Estimated by a model fitted to DFT

α-Al2O3 [R-3c], N substituting for O beside Li at an Al site by ML-predicted HSE06 (remark: shallow levels aren't counted) → ε(+3/+2) − E_V 1.08 eV
α-quartz SiO2 [P3221], nearest-neighbour pair of interstitial O and P occupying one O site by ML-HSE06 → binding energy (positive if they attract) (Fermi level at the valence band's top) 4.61 eV
polar orthorhombic HfO2, complex of C at an O site and Cu in place of one Hf atom by estimated HSE06 → binding energy of the pair in charge state -2 2.11 eV
4H-SiC, Au_C-Co_i pair by ML-estimated HSE06 → binding energy evaluated at the valence band's top -0.04 eV
diamond cubic Si, one Mn atom in an interstitial position immediately neighbouring one H atom in an interstitial position by ML-predicted HSE06 → binding energy associated with H_i(0) + Mn_i(+1) → H_i–Mn_i(+1) 1.93 eV
zincite (ZnO), Ge on Zn's site next to interstitial H by surrogate HSE06 (remark: shallow levels aren't counted) → +3/+1 thermodynamic level below the CBM 0.88 eV
baddeleyite (ZrO2), Mo substituting for Zr next to Y at a Zr site by ML-estimated HSE06 → binding energy of the neutral pair 3.09 eV
wurtzite AlN, Li_i interstitial next to interstitial N by estimated HSE06 → energy gain upon Li_i(+1) + N_i(-1) → Li_i–N_i(0) 1.37 eV
wurtzite GaN, Sn replacing a Ga atom beside Re at a Ga site by ML-estimated HSE06 → binding energy (positive if they attract) (between neutral defects) 0.65 eV
hexagonal GeO2, S_O-Ni_i complex by surrogate HSE06 → binding energy (positive if they attract) (S_O(0) + Ni_i(+2) → S_O–Ni_i(+2)) 0.48 eV